formula  space group  case  functional  remark  result
VMo7Br16Cl8  Cm  -  ML-r2SCAN+U+rVV10  -  electron effective mass 18.8 electron masses
Ir3B  Pnma  B/Ir site exchange, charge: 0  ML-r2SCAN meta-GGA  -  energy to exchange two nearby atoms 3.60 eV
NiSb2F8  C2/c  -  ML-r2SCAN+U  -  bulk modulus 21.9 GPa
Sr15Zn10Ga6Ni5  C2/m  -  ML-r2SCAN meta-GGA  -  predicted band gap 0.00 eV
CaAl9ZrO15(FeO3)  P6_3/m  neutral calcium vacancy, Ca-rich  ML-r2SCAN meta-GGA  -  formation energy 8.98 eV
Au2Rh(001) surface  I4/mmm  -  ML-r2SCAN+rVV10  -  surface energy 1.36 J/m²
C7H10Al3FAsO12P3  P-1  phosphorus vacancy  ML-r2SCAN+rVV10 with HSE06 band edges  further charges may be stable  transition level above valence band (+1/0) 2.63 eV
C16H14BaAs2O4(110) surface  C2/c  from the bulk band edges  ML-r2SCAN+rVV10  -  ionization energy 5.61 eV